# Estimates from a network trained on simulations for real and hypothetical materials

* Pt₄BiAs (space group P6̄2m, no. 189): ML-r2SCAN meta-GGA energy of formation -0.1 eV per atom
* NbIrSi (space group F4̄3m, no. 216): ML-r2SCAN+rVV10 bulk modulus 222 GPa